Surrogate-model predictions

At the ML-r²SCAN+rVV10 level, P63/mmc Dy(10-10) on I41md NbP(101) shows an interface separation energy of 3.77 J m-2.

According to ML-r²SCAN+rVV10, the tetragonal HfH2 (112)/cubic Ag (110) interface has an interface separation energy of 1.98 J m-2.

According to ML-r²SCAN+rVV10, the tetragonal Mn3Ga (001)/tetragonal Ni3P (100) interface has an interface separation energy of 3.73 J m-2.

At the ML-r²SCAN+rVV10 level, Immm Sr2PdO3(001) on P63/mmc ScAl3C3(0001) shows an interface separation energy of 1.74 J m-2.

At the ML-r²SCAN+rVV10 level, the cubic Ti3InN (110)/cubic HoHg (110) interface shows an interface separation energy of 2.95 J m-2.

At the ML-r²SCAN+rVV10 level, the cubic Ag (111)/hexagonal CoSn (0001) interface shows an interface separation energy of 2.35 J m-2.

At the ML-r²SCAN+rVV10 level, Mg (0001) on a CaZrO3 (001) substrate (remark: this method failed a lab check: a work of adhesion's change between two substrates) shows a work of interfacial separation per unit area of 0.95 J m-2.

According to ML-r²SCAN+rVV10, the trigonal ZrTe2 (0001)/rhombohedral Sb2TeSe2 (0001) interface (remark: this method failed a lab check: work of separation) has an interface separation energy of 0.33 J m-2.

According to ML-r²SCAN+rVV10, the rhombohedral As (0001)/hexagonal Ru7B3 (0001) interface has an interface separation energy of 2.66 J m-2.

According to ML-r²SCAN+rVV10, P63/mmc AuSn(10-10) on Fm-3m Pt(111) has an interface separation energy of 2.63 J m-2.

According to ML-r²SCAN+rVV10, the W (110) (Pm-3n)/cubic Ca3SnO (110) interface (remark: this method failed a lab check: work of separation) has an interface separation energy of 2.43 J m-2.

At the ML-r²SCAN+rVV10 level, I41md NbP(101) on I41/amd TiO2(101) (remark: this method failed a lab check: work of separation) shows an interface separation energy of 0.99 J m-2.

According to ML-r²SCAN+rVV10, Pm-3m LaPd3(100) on I4/mmm PbF4(001) (remark: this method failed a lab check: work of separation) has an interface separation energy of 6.56 J m-2.

At the ML-r²SCAN+rVV10 level, the hexagonal NdGa2 (0001)/tetragonal CuBSe2 (110) interface (remark: this method failed a lab check: work of separation) shows an interface separation energy of 1.83 J m-2.

According to ML-r²SCAN+rVV10, the cubic YZn (110)/hexagonal Nb3Se4 (10-10) interface has an interface separation energy of 2.03 J m-2.

At the ML-r²SCAN+rVV10 level, the cubic RhSi (111)/monoclinic Sr2Ru3O10 (100) interface shows an interface separation energy of 2.01 J m-2.

At the ML-r²SCAN+rVV10 level, the rhombohedral YOF (0001)/cubic BeSe (110) interface shows an interface separation energy of 0.52 J m-2.

According to ML-r²SCAN+rVV10, Pm-3m FeCo(110) on R-3m KYS2(0001) (remark: this method failed a lab check: work of separation) has an interface separation energy of 0.39 J m-2.

According to ML-r²SCAN+rVV10, Pm-3m NbIr3(100) on Fd-3m YPt2(110) has an interface separation energy of 4.16 J m-2.

According to ML-r²SCAN+rVV10, the cubic LaMg3 (110)/hexagonal WN (0001) interface has an interface separation energy of 4.48 J m-2.

According to ML-r²SCAN+rVV10, the tetragonal LuVO4 (100)/hexagonal CaAgP (10-10) interface has an interface separation energy of 0.87 J m-2.

At the ML-r²SCAN+rVV10 level, the cubic Bi2Ru2O7 (111)/rhombohedral Bi2GeTe4 (0001) interface (remark: this method failed a lab check: work of separation) shows an interface separation energy of 0.55 J m-2.

According to ML-r²SCAN+rVV10, I4/mmm La2BiO2(101) on Fm-3m CaF2(110) (remark: this method failed a lab check: work of separation) has an interface separation energy of 0.97 J m-2.

At the ML-r²SCAN+rVV10 level, Al (001) on a Ta2C (01−11) substrate (remark: this method has passed no lab check, and failed one on pairs that react) shows a work of interfacial separation per unit area of 3.08 J m-2.

According to ML-r²SCAN+rVV10, Cmcm YSi(010) on P6/mmm NbAu2(11-20) has an interface separation energy of 2.62 J m-2.

According to ML-r²SCAN+rVV10, the tetragonal IrO2 (101)/orthorhombic NiGe (001) interface has an interface separation energy of 2.05 J m-2.

At the ML-r²SCAN+rVV10 level, the cubic NiSi2 (111)/rhombohedral LaCuO2 (11-20) interface (remark: this method failed a lab check: work of separation) shows an interface separation energy of 1.22 J m-2.

According to ML-r²SCAN+rVV10, the cubic GaAs (110)/tetragonal MgSiAs2 (001) interface has an interface separation energy of 1.19 J m-2.

At the ML-r²SCAN+rVV10 level, the cubic PtSn2 (111)/tetragonal Ti2N (110) interface shows an interface separation energy of 2.88 J m-2.

At the ML-r²SCAN+rVV10 level, the cubic ScS (100)/cubic CsPbCl3 (100) interface (remark: this method failed a lab check: work of separation) shows an interface separation energy of 0.57 J m-2.

According to ML-r²SCAN+rVV10, I4/mmm TiGa3(101) on C2/c Nb2O5(111) (remark: this method failed a lab check: work of separation) has an interface separation energy of 1.21 J m-2.

According to ML-r²SCAN+rVV10, I4/mcm Ta2B(211) on I4/mmm Ba3In2O6(001) (remark: this method failed a lab check: work of separation) has an interface separation energy of 2.04 J m-2.